# Output of a DFT surrogate for real and hypothetical materials

crystal	space group	method	highest longitudinal piezoelectric charge constant d [pC/N]
triclinic Sr2LaSc3P4N12	#1	ML-DFT-r2SCAN	7.2
LiCd2AlO4	I-42m	ML-DFT-r2SCAN	11.6
orthorhombic SrMgGa4O8	#44	ML-DFT-r2SCAN	14.2
tetragonal HoBi(PO4)2	#119	ML-DFT-r2SCAN	3.8
orthorhombic BaIrF5	#19	ML-r²SCAN+U and HSE06	1.4
AgAl3As2Se2	P-4m2	ML-DFT-r2SCAN	1.1
Sr3TiV2O9	P1	ML-r²SCAN+U and HSE06	18.0
tetragonal MgHgCd2S4	#121	ML-DFT-r2SCAN	8.8
hexagonal Rb3B6H12O4Cl	#186	ML-DFT-r2SCAN	4.8
trigonal ordered CdTe0.2S0.8	#156	ML-r²SCAN+rVV10 and r²SCAN	9.3
orthorhombic BiNiPtS3	#19	ML-DFT-r2SCAN	1.7
tetragonal SrZn2AlTe4	#121	ML-r²SCAN+rVV10 and r²SCAN	8.4